# Neural-network predictions for materials that may not exist

Compound  Symmetry  System  Theory  Remark  Result
LaO5ScSr2  P-421m  La-on-Sc antisite defect, in the growth that favours it most  ML-r²SCAN with HSE06 band edges  further charges may be stable  formation energy with the Fermi level at midgap 1.07 eV
LaY3Pd4  Pm  -  ML-r²SCAN  -  bulk elastic modulus 84 GPa
Al3Ge4InY2  P-4m2  -  ML-r²SCAN  -  predicted energy gap 0.00 eV
palladium disulfide  Pa-3  -  ML-r²SCAN  -  formation energy per atom -0.26 eV per atom
Im-3m Mo(110) on Fm-3m MgO(100)  -  -  ML-r²SCAN+rVV10 with HSE06 band edges  this method failed a lab check  barrier height Φ_Bn 3.03 eV
Mo2O11P2  Pnma  interstitial Be, in the growth that favours it most  ML-r²SCAN with HSE06 band edges  further charges may be stable  formation energy with the Fermi level at midgap 0.40 eV
In2LiSbTe2  I-4m2  -  ML-r²SCAN+rVV10  -  hole effective mass 0.53 mₑ
C15H19NO2  P-1  -  ML-HSE06  -  electronic dielectric constant 2.71
BrMg2N  Pna21  -  ML-r²SCAN  -  shear modulus G 26.7 GPa
Fm-3m NaCl (100)/Fd-3m Si (111)  -  -  ML-r²SCAN+rVV10 with HSE06 band edges  -  valence band offset ΔE_v (positive if lower in Si) -4.07 eV
AlGaSe5Sr2  Cmc21  La dopant on a Sr site  ML-r²SCAN+rVV10 with HSE06 band edges  further charges may be stable  (+/0) defect level above the top of the valence band 2.26 eV
Ag2BiPS4  I-4m2  neutral Bi-site vacancy, Bi-rich  ML-r²SCAN+rVV10  -  ΔE_f 0.83 eV
AsH7Li2N2  P1  temperature: 300  ML-r²SCAN  -  average LTC at 300 K excluding isotope scattering, from r2SCAN Boltzmann transport calculations 2.29 W/(m·K)
BeCe3S7Sc  P63  -  ML-r²SCAN  -  effective mass of electrons 10.4 mₑ
Zn2SnGeAs4  I-4  As vacancy  ML-r²SCAN+rVV10 with HSE06 band edges  further charges may be stable  (+/0) defect level above the top of the valence band 0.28 eV
PdTe2 on β-Ga2O3(100)  -  -  ML-r²SCAN  -  interfacial energy γ 1.15 J/m²
I41/amd ZrSiO4 (100)/P63/mmc MoTe2 (0001)  -  -  ML-r²SCAN+rVV10 with HSE06 band edges  -  valence band offset ΔE_v (positive if lower in MoTe2) -3.80 eV
Pm-3m ScAl3(100) on Cmcm Sr3Sn2O7(100)  -  -  ML-r²SCAN+rVV10 with HSE06 band edges  this method failed a lab check  barrier height Φ_Bn -0.19 eV
CuCd2InSe4  I-42m  (001) surface, from the bulk band edges  ML-HSE06  -  ionisation energy 5.36 eV
bilayer ThNI  -  -  ML-r²SCAN+rVV10  this method failed a lab check  W_sep 0.277 J/m²
β-AlxIn1−xGaO3 (x = 0.5)/β-AlInxGa1−xO3 (x = 0.5) heterostructure, coherently strained to (−201)-oriented β-Al0.5Ga1.5O3  -  -  an ML model of a dielectric-dependent hybrid + SOC  this method failed a lab check  valence band offset ΔE_v (positive if lower in β-AlIn0.5Ga0.5O3) 0.19 eV
CoNbPt6  C2/m  -  ML-r²SCAN, quasi-harmonic to first order  -  r2SCAN-calculated average linear thermal expansivity at T = 300 K 9.1 10⁻⁶/K
crystalline Ni3Pt/ZrO2 interface, with 2 interfacial O atoms per nm²  -  -  ML-r²SCAN  a learned potential made the glass; this method failed a lab check  effective metal work function 5.01 eV
In0.125Ga0.875N/Al0.625Ga0.375N on AlN(0001)  -  -  ML-HSE06 + SOC  this method failed a lab check  conduction band offset ΔE_c (positive if lower in In0.125Ga0.875N) 1.20 eV